Machine-learning estimates, not calculations

[ML-predicted HSE] 4H-SiC [P63mc], Cl on C's site next to S on Si's site: association energy (positive if bound) for (Cl_{C}-S_{Si})× from Cl_{C}× + S_{Si}× = 2.29 eV
[estimated HSE] monoclinic HfO2 [P21/c], Lu on Hf's site next to Se on O's site: association energy (positive if bound) for (Lu_{Hf}-Se_{O})′ from Lu_{Hf}′ + Se_{O}× = 0.16 eV